Rough figures, taken from calculations and perturbed at random.

For the E$_{m}$ in the (0 0 1) plane for B hopping between interstitial positions in orthorhombic Si$_{2}$N$_{2}$O (-1 charge state), the approximate r²SCAN value is 3.59 eV.
The approximate r²SCAN number for the ΔE$_{m}$ ([0 0 1] direction) of Au hopping between interstitial positions in α-quartz SiO$_{2}$ (-1 charge state) is about 0.6 eV.
The approximate r²SCAN functional places the E$_{mig}$ for 3D diffusion for Au hopping between interstitial positions in zinc-blende BAs (+1 charge state) at 0.85 eV.
For the E$_{mig}$ for 3D diffusion of Ar hopping between interstitial positions in zinc-blende ZnS (neutral) (remark: The lowest form's or the saddle's largest moves, in the smaller cell and then in HSE06, add up to over 0.8 Å, so HSE06's value is less sure), approximate HSE06 yields 0.4 eV.
We report the approximate r²SCAN E$_{mig}$ for 3D diffusion for C migration by the interstitial mechanism in Sc2O3 (Ia-3, bixbyite, charge -2) as 2.03 eV.
For the ΔE$_{m}$ ([1 0 1] direction) of As hopping between interstitial positions in monoclinic ZrO$_{2}$ (+5 charge state), approximate r²SCAN yields about 2.28 eV.
